Estimated by a model fitted to DFT

| formula | symmetry | system | theory | kinetic barrier to long-range diffusion [eV] |
|---|---|---|---|---|
| SiC | F-43m | Mn interstitial in the 0 charge state, 3C | ML-estimated r2SCAN | 2.44 |